Surrogate-model predictions

Formula, Theory, Remark, Work of separation W_sep [J m-2]
P63/mmc SrCuAs(10-10) on I-42d AgGaSe2(101), estimated r2SCAN+rVV10, -, 0.68
tetragonal Mo3B2 (201)/tetragonal MoSi2 (101) junction, estimated r2SCAN+rVV10, -, 3.75
loellingite FeAs2 (010)/tetragonal Bi2O2Se (103) junction, estimated r2SCAN+rVV10, -, 0.57
anti-ThCr2Si2-type Gd2BiO2 (101)/L12 VRh3 (100) junction, estimated r2SCAN+rVV10, -, 2.54
orthorhombic TiGe2 (111)/trigonal MgI2 (01-11) junction, estimated r2SCAN+rVV10, this method failed a lab check: work of separation, 0.3
Fm-3m Ca(111) on I4/mcm CoSn2(101), estimated r2SCAN+rVV10, -, 1.74
hexagonal Nb3Te4 (10-10)/kesterite Cu2ZnSnS4 (001) junction, estimated r2SCAN+rVV10, this method failed a lab check: work of separation, 1.03
Pn-3m SiC2N4(100) on P21/c Ag2SiS3(001), estimated r2SCAN+rVV10, -, 0.41
R-3m CuAlO2(01-12) on Pnma YF3(010), estimated r2SCAN+rVV10, -, 0.62
CoAl (110)/rock salt-structured NaCl (001) interface, estimated r2SCAN+rVV10, this method failed a lab check: a work of adhesion's change between two substrates, 0.32
Fm-3m Pd(100) on P42/mnm RuO2(110), estimated r2SCAN+rVV10, -, 2.03
rhombohedral ZnSnF6 (11-20)/tetragonal LuPO4 (110) junction, estimated r2SCAN+rVV10, -, 1.14